tetragonal RbBe4P3 (space group #123), v_P
functional: ML-r²SCAN with HSE06 band edges
remark: further charges may be stable
(+/0) thermodynamic transition level above the valence band edge: 1.39 eV

rhombohedral Hf2SiN (space group #166), (10-14) surface
functional: ML-r²SCAN+rVV10
WF: 3.55 eV